Values estimated by a neural network for known or invented materials.

With ML-r2SCAN, we obtain for Zn2Si6AgPd (P-3m1) an imaginary dielectric function ε$_{2}$(633 nm) of 15.9. With ML-r2SCAN, we obtain for ordered Hf$_{0.25}$Ti$_{0.75}$Si (Pm, no. 6) a spectral width of the indefinite-permittivity range of 0.000 eV.